Rough figures, taken from calculations and perturbed at random

Q: What does approximate r2SCAN give for Co_i, q = +1 in BAs (zinc-blende, unpaired electrons: 2)?
A: The migration barrier (in all three dimensions) is 1.63 eV.

Q: What does approximate HSE06 give for Sn_i in the +2 charge state in BN in F-43m (zinc-blende)?
A: The hopping barrier for long-range diffusion (in all three dimensions) is 6.94 eV.

Q: What does approximate HSE06 give for mobile interstitial Mo in charge state +2 in SnO in P4/nmm (tetragonal, unpaired electrons: 2) (remark: The search reached its limit of time before it had tried every likely hop, so a lower path is likelier than usual)?
A: The long-range migration barrier (within the (0 0 1) plane) is 1.88 eV.

Q: What does approximate r2SCAN give for Pd_i, q = +2 in SrTiO3 (tetragonal)?
A: The energy barrier for diffusion (excluding formation) (in all three dimensions) is 2.48 eV.

Q: What does approximate r2SCAN give for lithium migration by the interstitial mechanism in InGaZnO4 in P2/m (ordered crystalline, charge +1)?
A: The activation energy for migration (along [0 1 0]) is 0.38 eV.

Task: estimate the approximate r2SCAN result for Ar interstitial [0] in Sc2O3 in Ia-3 (bixbyite).
Answer: activation energy for migration (in all three dimensions) 2.14 eV

Task: estimate the approximate r2SCAN result for the Sn_Zr-V_Zr pair in rock-salt ZrN.
Answer: diffusion barrier (in all three dimensions) 3.99 eV